Task: estimate the ML-r2SCAN+rVV10 result for Ru3HfTi4Co2Ni3Ge5 (P1).
Answer: shear modulus μ 96 GPa

Task: estimate the ML-r²SCAN result for the Y–Ge exchange defect in Y$_{2}$Cu$_{4}$Ge$_{3}$Si (P$\bar{4}$m2, no. 115) (charge: 0).
Answer: swap energy ΔE$_{swap}$ for two nearby atoms 3.27 eV